Estimates, from a fitted model

For each compound: ML-estimated c lattice parameter [nm]; ML-estimated Debye temperature θ_D [K]; ML-estimated Young modulus [GPa]
I-42m CaAg2GeTe4: 0.916 148 28.7
I4/m Sr9Ga4: 1.200 182 26.9
I-4 Fe1.77Ni0.96Ru0.27Ge0.01P0.99: 0.4284 399 193
SnTiCe (#129): 0.793 233 82
P63/mmc GeFeO: 0.681 361 132
P63/mmc Ca3MgIr2O9: 0.933 445 159
MoInEr (#189): 0.554 249 125
NdLiSe2 (#166): 1.781 245 62
CoSC3O3 (#141): 1.021 255 25.8
Ho10.8RuAl2.2 (#194): 1.017 208 75
MnNdGe2Al4 (#166): 2.521 382 127
R-3 Ir2Ge3S2.4O0.6: 1.011 325 181
Cu4Nb3Br4 (#164): 1.076 202 60
RhIn0.3Bi0.7 (#189): 0.506 228 134
CsCHAgO3 (#187): 0.676 188 26.0
VFeSr2O6 (#99): 0.727 460 160
P4/mmm CaCsRu4Sb4: 1.237 212 76
WCs2Br2O2 (#148): 1.406 122 21.1
CdCaSi (#189): 0.4345 348 99
In1.6Y0.4O3 (#167): 1.314 429 175
I4/mmm Ca0.4Na0.6Fe2As2: 1.358 264 78
Fe2Ho3C6 (#176): 0.614 422 193
S5Sn3 (#140): 1.100 232 45.9
P4/mcc Bi2F8Hg: 0.881 228 62
FeVEuO (#129): 0.849 319 132
Ga12AgCe2 (#125): 1.335 274 98
MnNi5P (#123): 0.513 395 211
Pd2Ga3Yb (#191): 0.4139 275 124
InV2C (#194): 1.417 476 232
Sr5CuSi9Pb9O33 (#174): 0.715 332 86
I4/mcm Mo2.2Re2.8Si3: 0.539 354 322
P63/mmc BaIn2: 0.856 195 55